Within ML-r2SCAN meta-GGA, trigonal Sn14Sb8Au7S10 (P3m1) is found to have a net magnetic moment μ of 0.000 μB per atom.
Within ML-r2SCAN+rVV10, a film of tetragonal SrMoO4(112) on trigonal Te(10-10) is found to have an interface dipole potential of 0.12 eV.